* Sr₂TeS in Pmmn: ML-r²SCAN+rVV10 shifted to the HSE06 gap direct absorption onset at α = 1 μm⁻¹ 3.02 eV
* palladium disulfide in Pa-3: ML-r²SCAN shifted to the HSE06 gap direct absorption onset at α = 1 μm⁻¹ 1.35 eV
* SrZnTe2 in I-42d: ML-r²SCAN+rVV10 shifted to the HSE06 gap direct absorption onset at α = 1 μm⁻¹ 2.57 eV
* Rb₄Mn₂Ga₂Cu₄S₁₁ in P4₂/mcm: ML-r²SCAN shifted to the HSE06 gap direct absorption onset at α = 1 μm⁻¹ 1.82 eV
* NaSrInCl₄ in P2₁/m: ML-r²SCAN+rVV10 shifted to the HSE06 gap direct absorption onset at α = 1 μm⁻¹ 4.51 eV
* ZnZrO3 in Amm2: ML-r²SCAN shifted to the HSE06 gap direct absorption onset at α = 1 μm⁻¹ 4.99 eV
* Cs₂PtSb₂ in Cmcm: ML-r²SCAN+rVV10 shifted to the HSE06 gap direct absorption onset at α = 1 μm⁻¹ 1.42 eV
* TlTiSe2F in P21/m: ML-r²SCAN+rVV10 shifted to the HSE06 gap direct absorption onset at α = 1 μm⁻¹ 1.16 eV
* B₁₅H₁₉ClO₃ in P-1: ML-r²SCAN+rVV10 shifted to the HSE06 gap direct absorption onset at α = 1 μm⁻¹ 5.71 eV
* TlCrSeCl₆ in P312: ML-r²SCAN+U+rVV10 shifted to the HSE06 gap direct absorption onset at α = 1 μm⁻¹ 2.71 eV
* Sr₂TiO(AsO₄)₂ in Cc: ML-r²SCAN shifted to the HSE06 gap direct absorption onset at α = 1 μm⁻¹ 4.74 eV
* CsMnBi in P4/nmm: ML-r²SCAN+rVV10 shifted to the HSE06 gap direct absorption onset at α = 1 μm⁻¹ 1.31 eV